Approximate values from a learned model for possibly hypothetical materials (not first-principles results)

Task: estimate the ML-r2SCAN result for Ag$_{2}$GeMgS$_{4}$ (Pmn2$_{1}$).
Answer: static permittivity 8.1